- amorphous 46.5Al2O3-28.9Ta2O5-24.6ZrO2 (mol%): ML-r2SCAN+rVV10 (remark: a learned potential made the glass) density ρ 5.55 g/cm3
- amorphous 48.1ZnO-44.9TiO2-7Ta2O5 (mol%): ML-r2SCAN+rVV10 (remark: a learned potential made the glass) density ρ 5.41 g/cm3
- amorphous 68.3WO3-15.6Nb2O5-12TiO2-4.2Al2O3 (mol%): ML-r2SCAN+rVV10 (remark: a learned potential made the glass) density ρ 4.73 g/cm3
- amorphous 58.7La2O3-41.3HfO2 (mol%): ML-r2SCAN+rVV10 (remark: a learned potential made the glass) density ρ 7.00 g/cm3
- amorphous 52Al2O3-48B2O3 (mol%): ML-r2SCAN+rVV10 (remark: a learned potential made the glass) density ρ 2.56 g/cm3
- amorphous Al30Se52Te18: ML-r2SCAN+rVV10 (remark: a learned potential made the glass) density ρ 4.29 g/cm3
- amorphous 76SiO2-24HfO2 (mol%): ML-r2SCAN+rVV10 (remark: a learned potential made the glass) density ρ 3.63 g/cm3
- amorphous 43.9Ta2O5-46SiO2-10.1TiO2 (mol%): ML-r2SCAN+rVV10 (remark: a learned potential made the glass) density ρ 5.63 g/cm3
- amorphous 75MgO-11.3Al2O3-7.7B2O3-6SiO2 (mol%): ML-r2SCAN+rVV10 (remark: a learned potential made the glass) density ρ 2.89 g/cm3
- amorphous 90.7SiO2-9.3Nb2O5 (mol%): ML-r2SCAN+rVV10 (remark: a learned potential made the glass) density ρ 2.55 g/cm3
- amorphous Si0.8Mg0.2O0.9N0.6: ML-r2SCAN+rVV10 (remark: a learned potential made the glass) density ρ 2.76 g/cm3
- amorphous Al48Si36Hf16 oxide: ML-r2SCAN+rVV10 (remark: a learned potential made the glass) density ρ 3.91 g/cm3
- amorphous Bi0.78Ge0.22O0.856N0.503: ML-r2SCAN+rVV10 (remark: a learned potential made the glass) density ρ 7.56 g/cm3
- amorphous 59.6ZrO2-17Al2O3-15.2HfO2-8.2BaO (mol%): ML-r2SCAN+rVV10 (remark: a learned potential made the glass) density ρ 5.47 g/cm3
- amorphous Fe86B9W5: ML-r2SCAN (remark: a learned potential made the glass) density ρ 8.35 g/cm3
- amorphous 26.6Y2O3-41.8HfO2-31.6SiO2 (mol%): ML-r2SCAN+rVV10 (remark: a learned potential made the glass) density ρ 5.99 g/cm3
- amorphous Ga65In26Sn9 oxide: ML-r2SCAN+rVV10 (remark: a learned potential made the glass) density ρ 5.89 g/cm3
- amorphous Zr71Ta11Si10Ti8: ML-r2SCAN (remark: a learned potential made the glass) density ρ 7.14 g/cm3
- amorphous 63.7ZnO-26.4WO3-9.9Ga2O3 (mol%): ML-r2SCAN+rVV10 (remark: a learned potential made the glass) density ρ 5.84 g/cm3
- amorphous 94ZrO2-6SrO (mol%): ML-r2SCAN+rVV10 (remark: a learned potential made the glass) density ρ 5.42 g/cm3
- amorphous 93.6HfO2-6.4Lu2O3 (mol%): ML-r2SCAN+rVV10 (remark: a learned potential made the glass) density ρ 9.49 g/cm3
- amorphous Fe69B24Zr7: ML-r2SCAN (remark: a learned potential made the glass) density ρ 7.19 g/cm3
- amorphous B49Al39Ge12 oxide: ML-r2SCAN+rVV10 (remark: a learned potential made the glass) density ρ 2.67 g/cm3
- amorphous 36.1La2O3-44.9HfO2-19ZrO2 (mol%): ML-r2SCAN+rVV10 (remark: a learned potential made the glass) density ρ 7.11 g/cm3
- amorphous Sb27Ge29As24Te20: ML-r2SCAN+rVV10 (remark: a learned potential made the glass) density ρ 5.58 g/cm3
- amorphous Co87B8W5: ML-r2SCAN (remark: a learned potential made the glass) density ρ 9.52 g/cm3
- amorphous Hf41Al39Si20 oxide: ML-r2SCAN+rVV10 (remark: a learned potential made the glass) density ρ 5.87 g/cm3
- amorphous 46Al2O3-39.4TiO2-14.6HfO2 (mol%): ML-r2SCAN+rVV10 (remark: a learned potential made the glass) density ρ 4.23 g/cm3
- amorphous In12Te49Se39: ML-r2SCAN+rVV10 (remark: a learned potential made the glass) density ρ 5.44 g/cm3
- amorphous Sb37Ge15Sn18S30: ML-r2SCAN+rVV10 (remark: a learned potential made the glass) density ρ 5.21 g/cm3
- amorphous Ca75B11Ti6W8: ML-r2SCAN (remark: a learned potential made the glass) density ρ 2.26 g/cm3
- amorphous Ta64Al36 oxynitride with 25% N: ML-r2SCAN+rVV10 (remark: a learned potential made the glass) density ρ 7.10 g/cm3